Surrogate-model predictions

With ML-predicted HSE06, we obtain for B on C's site next to Sn on C's site in 4H-SiC (remark: shallow levels aren't counted) a +1/0 level relative to the VBM of 1.07 eV.